Predictions of a model fitted to DFT for known or invented materials (not first-principles results):

Formula	Symmetry	Case	Functional	Remark	Result
a-TiO2-SiO2-La2O3 (40.8 mol% SiO2 and 4.7 mol% La2O3, balance TiO2)	-	-	ML-DFT-r2SCAN	a learned potential made the glass	energy of formation (E_form) -3.02 eV per atom
CoNiAlSi	F-43m	-	ML-DFT-r2SCAN	-	elastic shear modulus 87 GPa
Ca(001)/zinc blende-type SiC(110) interface	-	-	ML-r2SCAN+rVV10	this method failed a lab check	work of separation (WoS) 2.18 J/m²
Ba3In2C3O12	Ia-3d	at 300 K	ML-DFT-r2SCAN	-	isotopically pure lattice thermal conductivity 1.93 W/m·K
Ge(111) covered by ScPd3	-	-	ML-r2SCAN with HSE06 band edges	this method failed a lab check	n-type barrier height 0.58 eV
CoNi6Sb	P4/mmm	-	ML-DFT-HSE06	-	estimated band-gap energy 0.00 eV
Tc6Pt5Ga	Pmma	-	ML-DFT-r2SCAN	-	bulk elastic modulus 286 GPa
LiNaO4Se	I-4	-	ML-DFT-HSE06	-	electronic part of the relative permittivity (εel) 2.25
Ag3Al5CdS5Se5	P-1	-	ML-DFT-r2SCAN	-	bulk elastic modulus 40.3 GPa
AlN(000-1) covered by Ta5Sb4	-	-	ML-r2SCAN with HSE06 band edges	this method failed a lab check	n-type barrier height 2.61 eV
PtS	P4_2/m	point defect F_S	ML-r2SCAN with HSE06 band edges	further charges may be stable	(+1/0) CTL above the VBM 1.16 eV
K2O7U2	P2_1/c	-	ML-G0W0 with spin-orbit coupling	-	estimated band-gap energy 3.98 eV
amorphous B2O3/In2O3/ZrO2-doped ZnO (10.5 mol% B2O3, 5.8 mol% In2O3 and 3.5 mol% ZrO2)	-	-	ML-r2SCAN+rVV10	a learned potential made the glass	Young's modulus of elasticity 89 GPa
CsCuO2	R-3	-	ML-r2SCAN+U	-	estimated band-gap energy 1.52 eV
Mo3N2Ru2	C2/m	-	ML-DFT-r2SCAN	-	formation energy -0.23 eV per atom
a-Ho0.7Si0.3O1.2N0.3 gate dielectric on GaN	-	-	ML-r2SCAN with hybrid band edges	a learned potential made the glass; this method failed a lab check; 4f levels left out	electron barrier from GaN into Ho0.7Si0.3O1.2N0.3 1.84 eV